# Properties predicted by machine learning for materials that may not exist (not calculations)

| Formula | Symmetry | Case | Method | Remark | Result |
|---|---|---|---|---|---|
| amorphous Te33Ge22P14S31 | - | - | ML-r2SCAN with HSE06's shift | a learned potential made the glass; this method failed a lab check | estimated band gap energy by the Tauc method 0.9 eV |
| BeCdSe2 | P-4m2 | Cd vacancy migration, ion charge: 2, path: the easiest | ML-HSE06 on a learned potential's paths | - | activation barrier for hopping 0.8 eV |
| Sr2SnS4 | P2_1/m | - | ML-DFT (r2SCAN) | - | shear modulus G 16 GPa |
| PtSi3P2 | P1 | S on P's site | ML-r2SCAN with HSE06 band edges | further charges may be stable | (+/0) CTL above the VBM 1.0 eV |
| melt-quenched amorphous silicon magnesium titanium oxynitride (Mg/(Si+Mg+Ti) = 0.37, Ti/(Si+Mg+Ti) = 0.08, N/(N+O) = 0.2) | - | - | an ML model of a learned potential | - | mass density 2.7 g/cm^3 |
| NiAl(110)/monolayer WSe2 | - | - | ML-r2SCAN+rVV10 with HSE06 band edges | this method failed a lab check | barrier height ΦBn 0.7 eV |
| KLiTe | P4/nmm | Li migration by the vacancy mechanism, charge: 1, path: the easiest | ML-HSE06 on a learned potential's paths | - | activation barrier for hopping 0.6 eV |
| orthorhombic Ag2BaSnSe4(001)/tetragonal Sr2ZnN2(001) heterojunction | - | - | ML-r2SCAN+rVV10 with HSE06 band edges | - | valence band offset Ev(Ag2BaSnSe4) − Ev(Sr2ZnN2) -0.2 eV |
| CaAl6Si | R-3m | - | ML-r2SCAN+rVV10 | - | E_form -0.1 eV/atom |
| Ni3Rh3S8 | Amm2 | - | ML-DFT (r2SCAN) | - | compression modulus 113 GPa |
| Cu2GaAlSe4 | I-42m | substitutional N impurity at the Se site, growth conditions giving the lowest defect formation energy | ML-r2SCAN with HSE06 band edges | further charges may be stable | formation energy with the Fermi level at midgap 2.2 eV |
| Mg3Al3Cr3Se8S4 (310) | P2_12_12 | - | ML-DFT (r2SCAN) | - | surface energy per unit area 0.6 J/m2 |
| CaCr3(P2Se7)2 | P2_1/c | - | ML-r2SCAN+U | - | estimated bandgap energy 1.2 eV |
| amorphous Fe63B29Co8 | - | - | ML-DFT (r2SCAN) | a learned potential made the glass | formation energy per atom 0.0 eV/atom |
| IrSi on ZnO(000-1) | - | - | ML-r2SCAN with HSE06 band edges | this method failed a lab check | barrier height ΦBn 0.2 eV |
| Nb2TeSe3I4 | P1 | - | ML-DFT (r2SCAN) | - | electron band mass 1.7 m0 |
| MgZnTeSe | P3m1 | - | ML-r2SCAN+rVV10 | - | mean κ_lat at 300 K with no phonon–isotope scattering (r2SCAN phonon BTE) 14 W m-1 K-1 |
| Ti3Si/a-ZrO2 interface, with 7 O/nm² at the interface | - | - | ML-DFT (r2SCAN) | a learned potential made the glass; this method failed a lab check | eWF 3.7 eV |
| Tm5Ge3Si | P6mm | (11-26) surface | ML-DFT (r2SCAN) | - | surface energy per unit area 1.3 J/m2 |
| interface of InAlSb (62.5% In) with Al0.75Ga0.25As0.0625Sb0.9375, coherently strained to (001)-oriented InAs | - | - | ML-HSE06+SOC | this method failed a lab check | valence band offset Ev(In0.625Al0.375Sb) − Ev(Al0.75Ga0.25As0.0625Sb0.9375) 0.4 eV |
| SrLaCuSe3 | Cmcm | - | ML-r2SCAN and r2SCAN+rVV10 | - | static dielectric constant κ 14 |
| interface of SrSnO3 with CaHfO3, coherently strained to (001)-oriented PbHf0.5Sn0.5O3 | - | - | an ML model of a dielectric-dependent hybrid+SOC | this method failed a lab check | conduction band offset Ec(CaHfO3) − Ec(SrSnO3) 2.6 eV |
| Na2MgHf2V2NiO12 (110) | I4_1/acd | - | an ML model of the study of adsorption in HSE06 (starting from r2SCAN's structures) | - | HSE06 ΔE_ads(O) 2.7 eV |
| TaCo2Cu | P4/mmm | Cu–Ta exchange defect, charge: 0 | ML-DFT (r2SCAN) | - | swap energy ΔE_swap for two nearby atoms 1.3 eV |